# Machine-learning estimates for materials that may not exist

crystal, space group, method, remark, result
InAs(001) with an YRh overlayer, -, ML-r2SCAN with HSE06 band edges, this method failed a lab check, n-type barrier height -0.67 eV
K2SrAl6, P-3m1, ML-HSE06, -, estimated energy band gap 0.00 eV